Approximate values from a learned model:

Calculations on P63/mmc Tc(0001) on I4/mmm Ba2SnO4(001) with ML-r²SCAN+rVV10 yield a shortest distance across of 2.14 Å.

Calculations on Na17N6H (P31m) with ML-hybrid DFT (HSE06) yield a density of 1.61 g/cm³.

With ML-DD-RSH-CAM, we obtain for I on the Se site in triclinic Cs1 Se3 Sn1 (P-1) (remark: further charges may be stable) a transition level below conduction band (0/-1) of 0.50 eV.

Calculations on Ca2Al (I4/mmm) with ML-DFT (r2SCAN) yield a resistivity times mean free path along worst axis of 18.9 ×10⁻¹⁶ Ω m².

Calculations on tetragonal Au3 Co21 In1 Mn8 (I4/mmm) with ML-DFT (r2SCAN) yield an absorption of a small sphere in water (400 to 700 nm) of 14.4 μm²/μm³.

Calculations on tetragonal Ba2 Mo1 O4 (I4/mmm) with ML-r²SCAN+rVV10 yield a lead of parallel spins over the best other order of -89 meV per magnetic atom.

With ML-r²SCAN+rVV10, we obtain for tetragonal Bi1 N1 Pt1 Sr2 (P4/mmm) a Debye temperature of 232 K.

Calculations on tetragonal Au1 Ba1 Pt1 Zn2 (I4mm) with ML-DFT (r2SCAN) yield an interband ε2 (1.5 eV) of 21.3.

Calculations on monoclinic O7 P1 Rb1 V1 Y1 (Pc) with ML-DFT (r2SCAN) yield an estimated gap slope with log volume of -0.91 eV.

Calculations on the (001) surface of CaYFeNbO6 (P21) (from the bulk band edges) with ML-hybrid DFT (HSE06) yield an electron affinity of 1.64 eV.

With ML-r²SCAN shifted to the HSE06 gap, we obtain for rhombohedral F3 H6 O6 Rb3 Se1 (R-3c) a birefringence at long wavelengths of 0.0231.

Calculations on tetragonal Ba4 Ca1 Te5 (I4/mmm) with ML-r²SCAN+rVV10 yield an electron mass (along c) of 0.69 m_e.